## TiSnTe6 (space group C2/m), N_{Te} defect
ML-r2SCAN+rVV10 with HSE06 band edges results
remark: further charges may be stable
charge-state transition level (0/-) referenced to the VBM: 0.00 eV

## CoF2·H2O (space group Pna2_1)
ML-HSE06 results
ion-clamped dielectric constant: 2.32

## Ti (space group P63/mmc), dilute Ge solute
ML-r2SCAN results
dissolution energy from the elemental solute: -1.35 eV

## In3Ni/a-Al2O3, interfacial oxygen 4.5 nm⁻²
ML-r2SCAN results
remark: a learned potential made the glass; this method failed a lab check
gate electrode EWF: 4.89 eV

## 1L-WSSe (Se side down)/Sb(0001)
ML-r2SCAN+rVV10 with HSE06 band edges results
remark: this method failed a lab check
electron injection barrier: 0.78 eV

## monoclinic Te2O5(100)/hexagonal K3Sb(10-10) heterojunction, coincidence cell 2
ML-r2SCAN+rVV10 with HSE06 band edges results
barrier height for holes going from Te2O5 to K3Sb: -2.57 eV

## amorphous Hf50Lu39Si11 oxynitride with 5% N
ML-r2SCAN+rVV10 results
remark: a learned potential made the glass
density: 8.75 g/cm3

## Ga/Si-doped ZrO2 glass (9 cation % Ga and 6 cation % Si)
ML-r2SCAN results
remark: a learned potential made the glass
dielectric constant κ (static): 21.4

## Mg3ZnCN4 (space group P1), calculated at 300 K
ML-r2SCAN results
kL (no isotope scattering): 11.0 W/m·K

## HgGa4O7 (space group Pmn2_1)
ML-HSE06 results
ion-clamped dielectric constant: 3.36

## LiCuHfSe2S (space group Cmcm)
ML-r2SCAN results
mh: 0.52 m_0

## Er2Si2O7 (space group C2/m), (110) surface, from the bulk band edges
ML-r2SCAN results
remark: 4f levels left out
ionization potential (IP): 7.30 eV

## (001)-oriented Na2CaTaAs3 surface (space group Pnma)
ML-r2SCAN results
ionization potential (IP): 3.56 eV

## orthorhombic TiSi(210) grown on B1 NdSb(100), coincidence cell 2
ML-r2SCAN+rVV10 results
remark: this method failed a lab check
work of separation per unit area: 1.31 J/m^2

## Ga8Ag2B (space group C2/m), (101) surface
ML-r2SCAN results
work function φ: 4.26 eV

## Ga0.5In0.5As/GaAs heterojunction, (001) orientation, at the in-plane lattice constant of GaAs
ML-HSE06 + SOC results
remark: this method failed a lab check
barrier height for electrons going from In0.5Ga0.5As to GaAs: 0.35 eV

## Y3Si5 contact on SiGe(001)
ML-r2SCAN results
interfacial energy per unit area (γ_int): 0.73 J/m^2

## PtGa (space group Pnma)
ML-r2SCAN, quasi-harmonic to first order results
r²SCAN orientation-averaged coefficient of linear thermal expansion at 300 K: 11.7 ppm/°C

## Bi(0001) on top of ilmenite-structured MgTiO3(10−14)
ML-r2SCAN+rVV10 results
remark: this method failed a lab check
interface separation energy: 0.34 J/m^2

## Fm-3m PbF2(111) on Pm-3n Nb3Pt(110)
ML-r2SCAN+rVV10 results
remark: this method failed a lab check
work of separation per unit area: 2.05 J/m^2

## Cs2ZrF6 (space group P2)
ML-HSE06 results
ion-clamped dielectric constant: 2.13

## Mo host with Ti solute at T = 700 K
ML-r2SCAN results
grain-boundary segregation free energy ΔG_seg: -0.10 eV

## (001)-oriented Nb5ON4 surface (space group Amm2)
ML-r2SCAN results
E_surf: 2.24 J/m^2